ML estimates:

amorphous Y58Sb30Al12 oxynitride with 39% N by ML-HSE06 hybrid DFT (remark: a learned potential made the glass) → predicted electronic band gap taking tail states into account 3.14 eV
sodium orthotantalate (I-43m, No. 217) by ML-r2SCAN meta-GGA → optical dielectric constant 3.14
InCu7 (010) (Cmmm, No. 65) by ML-r2SCAN meta-GGA → workfunction 4.40 eV
rhodium trifluoride (Pnma, No. 62), calculated at 300 K by ML-r2SCAN meta-GGA → lattice thermal conductivity without isotope scattering 16.9 W/(m·K)
amorphous Al2O3-Ta2O5-SiO2 (molar ratio 62.3:26.4:11.3) by ML-r2SCAN meta-GGA (remark: a learned potential made the glass) → energy of formation per atom -3.05 eV per atom
Ni3Cr2VTaB4 (Pmn21, No. 31) by ML-r2SCAN meta-GGA → predicted E_gap 0.00 eV
TlCaGaTe3 (C2/c) by ML-HSE06 hybrid DFT → predicted E_gap 1.49 eV
La2B4O9 (P-1) by ML-r2SCAN meta-GGA → shear modulus G 80 GPa